Estimates, from a fitted model

# ML-estimated band-gap energy [eV]
ZnEr2Se4 1.89
Cs2La2Sb2S9 2.44
HoNi0.92Sb0.99As0.01 0.14
Na0.5Sn0.8Ge0.2Pb1.75S4 1.70
Ag4Nb2S11 1.95
Ba0.97Sr0.03CoSO 1.28
P0.7Ge0.3 1.32
KNbS5 1.91